Surrogate-model predictions

Compound  Method  Remark  Work of interfacial separation [J m-2]
Im-3m Mo(110) on P63mc CuI(10-10)  ML-predicted r2SCAN+rVV10  this method failed a lab check: work of separation  2.1
R-3m Sb(0001) on P63/mmc Ti2AlN(0001)  ML-predicted r2SCAN+rVV10  -  2.48
Fm-3m Au(110) on R-3c CaCO3(0001)  ML-predicted r2SCAN+rVV10  this method failed a lab check: work of separation  0.57
P63/mmc PtSn(10-10) on Pnma LaScO3(100)  ML-predicted r2SCAN+rVV10  this method failed a lab check: work of separation  1.1
Ti2AlC (0001)/RuP2 (001)  ML-predicted r2SCAN+rVV10  this method failed a lab check: work of separation  4.96
InAs (100)/Ba3In2O6 (001)  ML-predicted r2SCAN+rVV10  -  0.9
Rb2TeCl6 (111)/TlF (001)  ML-predicted r2SCAN+rVV10  -  0.25
P-31m Li2ZrF6(10-10) on Fm-3m LuN(100)  ML-predicted r2SCAN+rVV10  -  0.94
Nd2O2Se (0001)/KLaTe2 (0001)  ML-predicted r2SCAN+rVV10  -  0.21
FeRh (100)/BaAg5 (0001)  ML-predicted r2SCAN+rVV10  -  2.49
P21/m TiS3(10-1) on R-3m Th3N4(0001)  ML-predicted r2SCAN+rVV10  -  0.8
BaAg5 (10-10)/BaTe2 (100)  ML-predicted r2SCAN+rVV10  this method failed a lab check: work of separation  1.6
V3Sn (110)/In (110)  ML-predicted r2SCAN+rVV10  -  3.07
Nb4N5 (001)/RuO2 (100)  ML-predicted r2SCAN+rVV10  -  3.08
cubic La (111)/Pt2Ge (10-11)  ML-predicted r2SCAN+rVV10  -  3.91
Ir3Ge7 (100)/Ta (110)  ML-predicted r2SCAN+rVV10  -  3.73